# Predictions of a model fitted to DFT for known or invented materials (not calculations)

compound  symmetry  method  predicted energy gap [eV]
lanthanum trichloride  R-3c, rhombohedral  ML-G0W0 with spin-orbit coupling  7.81
Ca4V2O4(Se2O5)(SeO3)4  Fdd2  ML-DD-RSH-CAM with spin-orbit coupling  5.87
LaAc(AsO4)2  I-4m2, tetragonal  ML-HSE06  5.88
Rb2TiSeS2  P2_1/c, monoclinic  ML-HSE06  2.32
CoCrTe4  C2/m, monoclinic  ML-HSE06  0.00
Ga2IrO6  P4_2/mnm, tetragonal  ML-HSE06  0.96
Ra3GaMoSeO8  Cmmm  ML-HSE06  1.39
Na4USn2Te2O15  Cm  ML-GW (G₀W₀@r2SCAN)  4.57